Machine-learning estimates, not calculations

Formula & Method & Remark & W$_{sep}$ [J/m^2] \\
\hline
NiAl (110)/orthorhombic perovskite-type YAlO$_3$ (010) interface & ML-r2SCAN+rVV10 & this method failed a lab check: a work of adhesion's change between two substrates & 2.04 \\
TaAs$_2$ (20$\bar{1}$) on a Hf (0001) substrate & ML-r2SCAN+rVV10 & - & 4.09 \\
Ag (110) on a CaTi$_2$O$_4$ (001) substrate & ML-r2SCAN+rVV10 & - & 1.47 \\
P21/m Nb2Se3(10-1) on P63/mmc Lu(10-11) & ML-r2SCAN+rVV10 & - & 2.23 \\
WC (11$\bar{2}$0) on a HfRu (100) substrate & ML-r2SCAN+rVV10 & - & 4.67 \\
Au (100) on a Pd$_3$S (001) substrate & ML-r2SCAN+rVV10 & - & 2.33 \\
V$_2$GaC (10$\bar{1}$0) on a HoTe (100) substrate & ML-r2SCAN+rVV10 & - & 1.25 \\
Pm-3m HoRh(110) on P21/m Ta2Se3(10-1) & ML-r2SCAN+rVV10 & - & 1.82 \\
TaAs (001) on a Ti (10$\bar{1}$1) substrate & ML-r2SCAN+rVV10 & - & 4.76 \\
Ni$_3$Sn$_4$ (100) on an Ir$_2$Si (100) substrate & ML-r2SCAN+rVV10 & - & 3.87 \\
AlSb (110) on a SrTa$_2$O$_6$ (001) substrate & ML-r2SCAN+rVV10 & - & 0.64 \\
Fe$_2$B (211) on an YSe (100) substrate & ML-r2SCAN+rVV10 & - & 1.87 \\